Predictions of a model fitted to DFT for real and hypothetical materials

WTa$_6$La$_8$SiO$_{32}$ (P1, triclinic) by ML-r²SCAN+SOC -> valence-band spin splitting 2.98 meV
CsRbBa2TmScF12 (R3m) by ML-r²SCAN+SOC -> valence-band spin splitting 1.30 meV
PdIrLa$_2$Si$_4$ (Amm2, orthorhombic) by ML-r2SCAN meta-GGA -> bulk/shear modulus ratio 2.13
Ga$_5$TbNb (P4/mmm, tetragonal) by ML-r2SCAN meta-GGA -> smallest intraband plasma frequency 4.60 eV